Within ML-r2SCAN+rVV10, Hf<sub>0.87</sub>B<sub>0.13</sub>O<sub>1.267</sub>N<sub>0.445</sub> glass (remark: a learned potential made the glass) is found to have a volumetric mass density of 9.15 g/cm^3. Within ML-HSE06, F on O's site in YPO4 (Cmcm) (remark: further charges may be stable) is found to have a (0/+) level relative to the valence band maximum of 4.50 eV.